Estimated by a model fitted to DFT

surrogate HSE06 gives a nearest-neighbor pair of a Zn atom occupying an Al site and Li at an Al site in α-Al2O3 (remark: shallow levels aren't counted) a -2/-3 thermodynamic level (from VBM) of 2.34 eV.
ML-predicted HSE06 predicts that the La_Hf-W_Hf complex in polar orthorhombic HfO2 (remark: shallow levels aren't counted) has a transition level above valence band (+2/+1) of 0.45 eV.
ML-estimated HSE06 predicts that a vacancy of N next to a vacancy of N in beta-Si3N4 (P63/m) (remark: shallow levels aren't counted) has a E(+4/+2) − E_VBM of 0.15 eV.
ML-HSE06 predicts that a nearest-neighbor pair of a Li interstitial and the As vacancy in zinc-blende GaAs (F-43m) (remark: shallow levels aren't counted) has a position of the 0/-2 level above the VBM of 1.24 eV.
surrogate HSE06 gives the N-on-Ga substitution paired with Al at a site normally held by Ga at nearest-neighbour distance in wurtzite GaN (remark: shallow levels aren't counted) a transition level above valence band (0/-1) of 2.66 eV.
ML-predicted HSE06 gives the N_O-S_O pair in bixbyite In2O3 (Ia-3) (remark: shallow levels aren't counted) a location of ε(+5/+3) above the valence band edge of 0.46 eV.
ML-estimated HSE06 predicts that substitutional In on the Sc site next to the Fe_Sc substitutional defect in bixbyite Sc2O3 (remark: shallow levels aren't counted) has a transition level above valence band (-1/-2) of 5.36 eV.
ML-estimated HSE06 gives the nearest-neighbour configuration of Ga on the Cu sublattice and the N_O substitutional defect in cuprite (Cu2O) (remark: shallow levels aren't counted) a ε(+1/0) − E_V of 1.41 eV.